Estimates, from a fitted model

compound | ML-estimated highest zone-centre phonon frequency [meV]
Nd5Co3Br2O11 78.8
Sr3Pr2Y4O12 77.2
rhombohedral MnPdO2 (R-3m) 80.0
La(SH)3 289
BaTi4Cu3O12 92.1
tetragonal PbS2 (P42/mnm) 58.3
orthorhombic WSeF4 (Pca21) 89.6
Fe0.1Cr1.9S3 47.4
CrVO3.96Se0.04 116
Zn(AgO)2 70.1
RbS3 62.8
Ni3SeO6 95.6
Cr2GeO4 89.6
Si0.73Ge0.27 62.3
CeSeBr 24.9
FeNi2GeAu3O10 88.3
Bi3SiO 56.4
Au3SeS3Cl 50.6
Cs2TbGa2H11 246
KS2 64.0
K2Ba3Zr3PdN8 99.3
Cs6PS5I 64.9
LaFeB5O10 178
CsCd0.99Hg0.01Cl3 30.6
Li2Si3P3 66.8
AsF3 85.1
CsPb1.8Fe0.2Br5 21.2
SbB2O4(OH) 282
CoSe7Br12 37.3
tetragonal Lu2ZnSe4 (I-4) 27.8
Cd2As1.52P0.48O7 132
TiGeTe4 35.1